Learned estimates of DFT results for known or invented materials (not calculations):

ML-r2SCAN+rVV10 run on rhombohedral Bi2AgK5 (R-3m, rhombohedral) finished: effective mass of a hole (m*_h) = 2.2 m_e
ML-r2SCAN+rVV10 run on orthorhombic AlGaCa2Te5 (Cmc21, orthorhombic) finished: effective mass of a hole (m*_h) = 0.8 m_e
ML-r2SCAN+rVV10 run on tetragonal In4RbBr5 (I4/m, tetragonal) finished: effective mass of a hole (m*_h) = 0.5 m_e
ML-r2SCAN+rVV10 run on monoclinic Ca2Sb2O2Se3 (C2/m, monoclinic) finished: effective mass of a hole (m*_h) = 0.24 m_e
ML-r2SCAN+rVV10 run on orthorhombic Cu6Tl3Pa3I5Br19 (Pnnn, orthorhombic) finished: effective mass of a hole (m*_h) = 10 m_e
ML-r²SCAN run on MgSeO4 (Pmn21) finished: effective mass of a hole (m*_h) = 4 m_e
ML-r2SCAN+rVV10 run on orthorhombic UPd3Cs2S6 (Fmmm, orthorhombic) finished: effective mass of a hole (m*_h) = 6 m_e
ML-r2SCAN+rVV10 run on monoclinic C14H20N2NaO2P (Cc, monoclinic) finished: effective mass of a hole (m*_h) = 13 m_e
ML-r2SCAN+rVV10 run on Sr6Sb2AsP (P21/c) finished: effective mass of a hole (m*_h) = 1.9 m_e
ML-r²SCAN run on monoclinic AlBa4SbO8 (C2/m, monoclinic) finished: effective mass of a hole (m*_h) = 4 m_e
ML-r2SCAN+U run on In2AlMoO6 (R3) finished: effective mass of a hole (m*_h) = 6 m_e
ML-r²SCAN run on SrBe4O5 (Pnna) finished: effective mass of a hole (m*_h) = 2.4 m_e